Surrogate-model predictions

At the ML-estimated r2SCAN+rVV10 level, KCuO2(110)/cubic ZrO2(111) shows an ideal work of separation (W_sep) of 0.35 J/m². At the ML-estimated r2SCAN+rVV10 level, ZrPtGe(001)/CoGa3(100) shows an ideal work of separation (W_sep) of 2.78 J/m². At the ML-estimated r2SCAN+rVV10 level, Fm-3m Pd(100) on Pm-3m Pd3Sn(111) shows an ideal work of separation (W_sep) of 3.22 J/m². According to ML-estimated r2SCAN+rVV10, Ir(001) on V2C(111) (ζ-Fe2N structure) (remark: this method has passed no lab check, and failed one on pairs that react) has a separation work of 5.18 J/m². According to ML-estimated r2SCAN+rVV10, Cd(0001)/HfTe5(021) has an ideal work of separation (W_sep) of 0.4 J/m². At the ML-estimated r2SCAN+rVV10 level, PbCl2(101)/RbTbS2(10-14) shows an ideal work of separation (W_sep) of 0.49 J/m². According to ML-estimated r2SCAN+rVV10, La2BiO2(103)/RbLuSe2(10-14) (remark: this method failed a lab check: work of separation) has an ideal work of separation (W_sep) of 1.11 J/m². At the ML-estimated r2SCAN+rVV10 level, Nb(110)/BiFeO3(11-20) (remark: this method failed a lab check: work of separation) shows an ideal work of separation (W_sep) of 3.9 J/m². At the ML-estimated r2SCAN+rVV10 level, SrHg(100)/YPd3(110) shows an ideal work of separation (W_sep) of 2.76 J/m². According to ML-estimated r2SCAN+rVV10, R-3m PdCoO2(01-15) on R32 Ni3S2(10-11) has an ideal work of separation (W_sep) of 1.96 J/m². According to ML-estimated r2SCAN+rVV10, Fm-3m YSb(100) on P63/mmc Ti2AlN(10-10) has an ideal work of separation (W_sep) of 1.15 J/m². According to ML-estimated r2SCAN+rVV10, RuAl(110)/SrBiO3(010) (remark: this method failed a lab check: work of separation) has an ideal work of separation (W_sep) of 2.95 J/m².